These calculated values have been blurred a little, so none is exact

{"compound": "monoclinic HfO2", "space_group": "No. 14", "system": "complex formed by Sc at the Hf position and interstitial Cu", "method": "approximate HSE06", "complex binding energy (positive if bound) for (Sc_Hf–Cu_i)^{+} from Sc_Hf^{-} + Cu_i^{2+} [eV]": 0.87}
{"compound": "4H-SiC", "space_group": "No. 186", "system": "complex formed by S at the C position and a Si monovacancy", "method": "approximate HSE06", "remark": "S_C–v_Si can rearrange into a lower defect; v_Si can rearrange into a lower defect", "complex binding energy (positive if bound) for (S_C–V_Si)^{2-} from S_C^{+} + V_Si^{3-} [eV]": 5.66}